Surrogate-model predictions

With ML-r²SCAN+rVV10, we obtain for BeTe (110) grown on Cu3TaS4 (110) an ideal work of separation (W_sep) of 0.7 J m-2. With ML-r²SCAN+rVV10, we obtain for Ir2P (111) grown on Ti3SiC2 (0001) an ideal work of separation (W_sep) of 5.3 J m-2. Calculations on RuAl(110) on Zr-ended SrZrO3(010) (orthorhombic perovskite structure) with ML-r²SCAN+rVV10 (remark: this method failed a lab check: a work of adhesion's change between two substrates) yield a separation work of 1.6 J m-2. With ML-r²SCAN+rVV10, we obtain for Pnma LaAsTe(001) on I-4 Cu2ZnSnSe4(100) an ideal work of separation (W_sep) of 1 J m-2.